crystal	method	shortest film–substrate distance [Å]
hexagonal MoTe₂ (0001) on top of cubic NiO (100)	ML-r2SCAN+rVV10	3.1